Estimates, from a fitted model

Columns: ML-estimated highest phonon frequency [cm-1]; ML-estimated volume per atom [Å³]; ML-estimated nanoindentation hardness [GPa]; ML-estimated formation enthalpy [eV/atom]; ML-estimated linear coefficient of thermal expansion [ppm/K]
SrLiP3S9 630, 22.8, 2.03, -0.80, 16
PrAl3B4O12 1400, 9.19, 14.3, -3.17, 7.2
BiCl6LiRb2 290, 28.8, 0.69, -1.72, 34
BrTbTe (P3m1, no. 156) 180, 33.7, 1.53, -1.82, 16
CaFeGdSe4 260, 24.9, 2.08, -1.50, 13
CrH12Li2O14S2 3100, 9.31, 1.78, -1.43, 23
RbTa(CO3)3 1600, 14.75, 3.58, -1.99, 17
CeHCo2 810, 13.35, 6.2, -0.36, 12
Ag3Se4V 340, 26.4, 1.28, -0.34, 14
Hg0.96Cd0.04Te 140, 33.6, 0.334, -0.17, 5.1
CRb 1800, 29.5, 1.12, 0.00, 29
Ge3O9PRb 1100, 14.13, 6.6, -2.16, 6.1
K2CoBr4 230, 32.6, 0.58, -1.48, 32
I7TiW3 300, 32.5, 1.76, -0.39, 21
K2N2Rh 980, 20.8, 2.87, -0.16, 25
NaTcH6O7 2500, 10.45, 1.32, -1.23, 33
F8NiSc2 630, 13.31, 3.55, -3.63, 8
AgF3 560, 13.76, 1.72, -1.01, 25
In0.02Ga0.98N 700, 11.58, 15.6, -0.71, 3.9
Ce3Ge5Si2 330, 21.4, 3.53, -0.67, 13
MgNd2O6Sn 670, 12.58, 8.4, -3.15, 9
CsZn2P3O10 1200, 15.07, 4.75, -2.41, 15
Fe2MoO6 850, 10.97, 7.0, -1.78, 9
In3As1.4P1.6 320, 26.4, 4.30, -0.33, 5.1
Al3Ba6Er3O11Si2 700, 18.07, 6.6, -2.89, 13
Mn0.3Sb0.7O2 690, 12.02, 5.6, -1.73, 7.4
Zn0.9Co0.1S 350, 19.58, 2.52, -0.96, 8
CsGdO4Ti 810, 16.74, 5.00, -3.25, 12
Ca3O7PbRu 700, 13.09, 6.8, -2.27, 12
AsP2Sc3 330, 19.34, 7.4, -1.62, 10
GaNaSe (Pnma, no. 62) 230, 23.4, 1.18, -0.83, 27
LiMgCO3F 1600, 9.94, 3.76, -2.54, 16